# Surrogate-model predictions for known or invented materials (not first-principles results)

## Al22Nb19Y59 metallic glass
ML-r2SCAN meta-GGA results
remark: a learned potential made the glass
E_form: 0.01 eV/atom

## crystalline Mo3Pd/amorphous SiO2
ML-r2SCAN meta-GGA results
remark: a learned potential made the glass
unrelaxed work of separation: 1.38 J m-2